Machine-learning estimates for real and hypothetical materials (not simulated directly):

Task: estimate the ML model of a dielectric-dependent hybrid + SOC result for the Y₀.₅Bi₀.₅Al₀.₇₅Sc₀.₂₅O₃/Ca₀.₅Pb₀.₅SnO₃ heterojunction, (001) orientation, at the in-plane lattice constant of SrTiO₃ (remark: this method failed a lab check).
Answer: conduction band discontinuity ΔE_c (positive if higher in Ca₀.₅Pb₀.₅SnO₃) -0.72 eV

Q: What does an ML model of a dielectric-dependent hybrid + SOC give for the BaSnO₃/Sr₀.₅Ca₀.₅HfO₃ heterojunction, (001) orientation, at the in-plane lattice constant of KTaO₃ (remark: this method failed a lab check)?
A: The conduction band discontinuity ΔE_c (positive if higher in Sr₀.₅Ca₀.₅HfO₃) is 3.05 eV.

Task: estimate the ML model of a dielectric-dependent hybrid + SOC result for the β-Al₀.₂₅In₀.₅Ga₁.₂₅O₃/β-AlIn₀.₂₅Ga₀.₇₅O₃ heterojunction, (010) orientation, at the in-plane lattice constant of β-Al₁.₂₅In₀.₅Ga₀.₂₅O₃ (remark: this method failed a lab check).
Answer: conduction band discontinuity ΔE_c (positive if higher in β-AlIn₀.₂₅Ga₀.₇₅O₃) 0.90 eV

Q: What does an ML model of a dielectric-dependent hybrid + SOC give for β-AlIn0.5Ga0.5O3/β-Al0.5In0.25Ga1.25O3 on β-Al0.5In0.5GaO3(001) (remark: this method failed a lab check)?
A: The conduction band discontinuity ΔE_c (positive if higher in β-Al₀.₅In₀.₂₅Ga₁.₂₅O₃) is -0.01 eV.

Q: What does an ML model of a dielectric-dependent hybrid + SOC give for LaSc0.75In0.25O3/KTaO3 on LaSc0.75In0.25O3(001) (remark: this method failed a lab check)?
A: The conduction band discontinuity ΔE_c (positive if higher in KTaO₃) is -2.72 eV.

Task: estimate the ML model of a dielectric-dependent hybrid + SOC result for the SrTiO₃/Ba₀.₅Sr₀.₅TiO₃ heterojunction, (001) orientation, at the in-plane lattice constant of Sr₀.₅Pb₀.₅TiO₃ (remark: this method failed a lab check).
Answer: conduction band discontinuity ΔE_c (positive if higher in Ba₀.₅Sr₀.₅TiO₃) -0.13 eV

Task: estimate the ML model of a dielectric-dependent hybrid + SOC result for the SrZrO₃/Sr₀.₅Pb₀.₅SnO₃ heterojunction, (001) orientation, at the in-plane lattice constant of SrSnO₃ (remark: this method failed a lab check).
Answer: conduction band discontinuity ΔE_c (positive if higher in Sr₀.₅Pb₀.₅SnO₃) -1.70 eV

Task: estimate the ML model of a dielectric-dependent hybrid + SOC result for Ba0.5Sr0.5Sn0.25Ti0.75O3/KNbO3 on Sr0.5Pb0.5Zr0.5Sn0.5O3(001) (remark: this method failed a lab check).
Answer: conduction band discontinuity ΔE_c (positive if higher in KNbO₃) -0.58 eV

Q: What does an ML model of a dielectric-dependent hybrid + SOC give for the β-(Al₀.₇₅Ga₀.₂₅)₂O₃/β-(Al₀.₃₇₅Ga₀.₆₂₅)₂O₃ heterojunction, (2̄01) orientation, at the in-plane lattice constant of β-Al₀.₂₅Ga₁.₇₅O₃ (remark: this method failed a lab check)?
A: The conduction band discontinuity ΔE_c (positive if higher in β-Al₀.₇₅Ga₁.₂₅O₃) is -0.65 eV.

Task: estimate the ML model of a dielectric-dependent hybrid + SOC result for the BaTiO₃/Sr₀.₅Pb₀.₅TiO₃ heterojunction, (001) orientation, at the in-plane lattice constant of BiAl₀.₂₅Sc₀.₇₅O₃ (remark: this method failed a lab check).
Answer: conduction band discontinuity ΔE_c (positive if higher in Sr₀.₅Pb₀.₅TiO₃) 0.15 eV

Task: estimate the ML model of a dielectric-dependent hybrid + SOC result for the β-(Al₀.₃₇₅Ga₀.₆₂₅)₂O₃/β-(Al₀.₇₅In₀.₂₅)₂O₃ heterojunction, (010) orientation, at the in-plane lattice constant of β-In₀.₂₅Ga₁.₇₅O₃ (remark: this method failed a lab check).
Answer: conduction band discontinuity ΔE_c (positive if higher in β-Al₁.₅In₀.₅O₃) 0.11 eV

Q: What does an ML model of a dielectric-dependent hybrid + SOC give for the BiAlO₃/Ba₀.₅Sr₀.₅HfO₃ heterojunction, (001) orientation, at the in-plane lattice constant of LaScO₃ (remark: this method failed a lab check)?
A: The conduction band discontinuity ΔE_c (positive if higher in Ba₀.₅Sr₀.₅HfO₃) is 2.35 eV.